Surrogate-model predictions

1. hexagonal K₃As(0001) with a tetragonal Ti₃Ge(101) overlayer: ML-predicted r2SCAN+rVV10 (remark: this method failed a lab check: work of separation) work of separation 1.32 J/m²
2. tetragonal Bi₂O₂Se(103) with a cubic YPt₃(100) overlayer: ML-predicted r2SCAN+rVV10 (remark: this method failed a lab check: work of separation) work of separation 2 J/m²
3. B1 NaI(100) with a 4H SiC(101̄0) overlayer: ML-predicted r2SCAN+rVV10 work of separation 0.46 J/m²
4. β-Mo₂N(001) with a tetragonal WSi₂(101) overlayer: ML-predicted r2SCAN+rVV10 work of separation 3.23 J/m²
5. P42/mnm CrO2(110) on P-4m2 InGaAs2(100) [zincblende (110)]: ML-predicted r2SCAN+rVV10 (remark: this method failed a lab check: work of separation) work of separation 0.84 J/m²
6. Sr₂TiO₄(001)–Pb(111) interface: ML-predicted r2SCAN+rVV10 (remark: this method failed a lab check: a work of adhesion's change between two substrates) work of separation 0.54 J/m²
7. trigonal Nd₂O₂S(0001) with a monoclinic Ni₃Sn₄(201̄) overlayer: ML-predicted r2SCAN+rVV10 (remark: this method failed a lab check: work of separation) work of separation 0.87 J/m²
8. orthorhombic Ti₆Ge₅(110) with an orthorhombic CrB(111) overlayer: ML-predicted r2SCAN+rVV10 work of separation 3.89 J/m²
9. SiO₂(100) [P4₁2₁2] with a cubic LaSn₃(110) overlayer: ML-predicted r2SCAN+rVV10 (remark: this method failed a lab check: work of separation) work of separation 2.54 J/m²
10. orthorhombic ScAlN₂(110) [wurtzite (10-10)] with a PbFCl-type NdSF(001) overlayer: ML-predicted r2SCAN+rVV10 work of separation 0.98 J/m²
11. hexagonal GaS(0001) with a trigonal TiSe₂(0001) overlayer: ML-predicted r2SCAN+rVV10 (remark: this method failed a lab check: work of separation) work of separation 0.32 J/m²
12. B-terminated ScB₂(112̄1)–TiAl(101) interface: ML-predicted r2SCAN+rVV10 (remark: this method has passed no lab check, and failed one on pairs that react) work of separation 4.28 J/m²
13. tetragonal V₈N(100) with a cubic ZrB₁₂(110) overlayer: ML-predicted r2SCAN+rVV10 work of separation 6.09 J/m²
14. tetragonal AgYTe₂(101) with a tetragonal Ta₂Ni(110) overlayer: ML-predicted r2SCAN+rVV10 (remark: this method failed a lab check: work of separation) work of separation 2.31 J/m²
15. WC-type ZrTe(101̄1) with an orthorhombic Pd₂B(110) overlayer: ML-predicted r2SCAN+rVV10 work of separation 2.54 J/m²
16. fcc Rh(111) with a tetragonal Hf₃Si₂(100) overlayer: ML-predicted r2SCAN+rVV10 work of separation 5.01 J/m²
17. post-perovskite CaPtO₃(001) with an orthorhombic ScGe(010) overlayer: ML-predicted r2SCAN+rVV10 (remark: this method failed a lab check: work of separation) work of separation 3.2 J/m²
18. cubic Ar(100) with a cubic TmMg(100) overlayer: ML-predicted r2SCAN+rVV10 (remark: this method failed a lab check: work of separation) work of separation 0.24 J/m²
19. cubic BAs(110) with an orthorhombic Cs₂P₃(001) overlayer: ML-predicted r2SCAN+rVV10 work of separation 0.3 J/m²
20. AlF₃(112̄0)–La(111) interface: ML-predicted r2SCAN+rVV10 (remark: this method failed a lab check: a work of adhesion's change between two substrates) work of separation 0.77 J/m²
21. orthorhombic LaGaO₃(110) with a cubic TiIr₃(111) overlayer: ML-predicted r2SCAN+rVV10 (remark: this method failed a lab check: work of separation) work of separation 1.9 J/m²
22. tetragonal Nb₅Se₄(100) with a hcp Os(101̄0) overlayer: ML-predicted r2SCAN+rVV10 work of separation 2.52 J/m²
23. hexagonal WSe₂(0001) with an orthorhombic PdSi(111) overlayer: ML-predicted r2SCAN+rVV10 (remark: this method failed a lab check: work of separation) work of separation 0.67 J/m²
24. Pbcn FeAl3Si2(100) on P4/mmm TaRu(101): ML-predicted r2SCAN+rVV10 work of separation 3.89 J/m²
25. Pm-3m HfIr3(100) on Fm-3m TaC(100): ML-predicted r2SCAN+rVV10 work of separation 4.11 J/m²
26. cubic LaNi₂(111) with a L12 ThRh₃(111) overlayer: ML-predicted r2SCAN+rVV10 work of separation 3.06 J/m²
27. half-Heusler NbFeSb(110) with an antifluorite K₂Te(110) overlayer: ML-predicted r2SCAN+rVV10 work of separation 1.01 J/m²
28. cubic YSe(100) with an α-Al(100) overlayer: ML-predicted r2SCAN+rVV10 work of separation 1.64 J/m²
29. cubic YMg(110) with a MoSi2-type TaNi₂(110) overlayer: ML-predicted r2SCAN+rVV10 work of separation 3.12 J/m²
30. tetragonal Hf₃Te₂(001) with a tetragonal Nb₅Te₄(110) overlayer: ML-predicted r2SCAN+rVV10 work of separation 0.4 J/m²
31. KBr(110)–Sr(001) interface: ML-predicted r2SCAN+rVV10 (remark: this method failed a lab check: a work of adhesion's change between two substrates) work of separation 0.29 J/m²
32. P-3m1 TiSe2(0001) on R3m RbIO3(11-20): ML-predicted r2SCAN+rVV10 (remark: this method failed a lab check: work of separation) work of separation 0.25 J/m²